Formula; Symmetry; Case; Method; Remark; Result
W16Zr7PdO64(11-20) surface; #146; -; ML-r²SCAN; -; ionization potential 8.18 eV
Sr2VO9As2(11-1) surface; #9; from the bulk band edges; ML-r2SCAN+U; -; ionization potential 5.92 eV
Ca2BiO6P; #36; -; ML-r²SCAN; -; hole mass 4.2 m_0
InGaP2(100) [zincblende (110)] on a LuMg(100) substrate; -; -; ML-r2SCAN+rVV10; this method failed a lab check; W_sep 2.80 J/m²
VBiO4(010) surface; #4; from the bulk band edges; ML-r²SCAN; -; ionization potential 7.83 eV
FeVO4; Cmcm; -; ML-r2SCAN, quasi-harmonic to first order; -; mean linear thermal expansion coefficient at 300 K from r2SCAN 7.5 10⁻⁶/K
glassy Al17.7Hf14.7Lu5.3O59.2N3.1; -; -; ML-r2SCAN+rVV10; a learned potential made the glass; elastic modulus 147 GPa
GaLiF4; #14; -; ML-r²SCAN; -; hole mass 6.5 m_0
Co2MnFr6Te6; #72; -; ML-HSE06; -; estimated bandgap 2.12 eV
CaBaAs3O2N5; #14; V_O defect, growth conditions most conducive to defect formation; ML-r2SCAN with HSE06 band edges; further charges may be stable; midgap formation energy 0.98 eV
Ni2SiO4; Cmc21; O vacancy; ML-DD-RSH-CAM; further charges may be stable; (0/+) donor level above the valence band 3.25 eV
amorphous Al78Mg14Sn8 oxide; -; -; ML-r2SCAN+rVV10; a learned potential made the glass; dens. 3.55 g cm⁻³
YSbO2S; #11; -; ML-r²SCAN; -; shear modulus of elasticity 34.9 GPa
Ca2MnCo; P21/m; -; ML-r²SCAN; -; incompressibility 34.2 GPa
LaCuOS; P4/nmm; Pt on O's site; ML-r2SCAN with HSE06 band edges; further charges may be stable; acceptor ionization energy (-/0) 1.08 eV
amorphous Sn70W20S10 oxide; -; -; ML-r2SCAN with HSE06's shift; "a learned potential made the glass; this method failed a lab check"; estimated Tauc band gap 3.45 eV